Ni2Ag2Au3 (C2/m); ML-r²SCAN; bulk modulus: 141 GPa
SiCrCoMg (Pmmm); ML-r²SCAN; shear modulus: 82 GPa
HgPd7 (R-3m), (10-17) slab; ML-r²SCAN; adsorption energy of H by r2SCAN: -0.71 eV
NaCo2AlBr8 (P1); ML-HSE; predicted band gap: 3.85 eV
Pd3Ag3YO8 (P42mc); ML-r²SCAN (remark: without LO-TO splitting); highest zone-center phonon frequency: 604 cm⁻¹
Cu2ZnSiS4 (Pmn21), Ga on Zn's site; ML-HSE (remark: further charges may be stable); transition level above valence band (0/-1): 1.91 eV
P-3m1 HfS2(0001) on top of P42/mnm TiO2(100); ML-r²SCAN+rVV10 with HSE06 band edges; valence offset (film less substrate): 1.50 eV
CoTa3 (Fm-3m), (111) slab; ML-r²SCAN; surface energy: 2.90 J/m²
NaSbTe14N8 (P-1), (100) slab; ML-r²SCAN+rVV10; ionization potential: 5.13 eV
Cs2Se (P63/mmc); ML-HSE06+D3; formation energy: -1.19 eV per atom
V3Si on ZnO(0001); ML-r²SCAN with HSE06 band edges (remark: this method failed a lab check); electron barrier: -0.65 eV
Y12TeC4Se3S2 (C2/m); ML-r²SCAN; formation energy: -1.38 eV per atom
CuAg2PS4 (I-4), interstitial Co atom; an ML model of the study of a defect (r²SCAN, against HSE06's band edges) (remark: further charges may be stable); defect's formation energy in mid-gap, under the growth that favours it: 2.40 eV
Ca(001) on a TaN-terminated ε-TaN-type TaN(11−21) substrate; ML-r²SCAN+rVV10 (remark: this method failed a lab check); work of separation: 1.93 J/m²
amorphous As7Se93; ML-r²SCAN+rVV10 (remark: a learned potential made the glass); Young's modulus: 11.7 GPa
WPt in contact with a-HfO2; ML-r²SCAN (remark: a learned potential made the glass); unrelaxed work of separation: 2.35 J/m²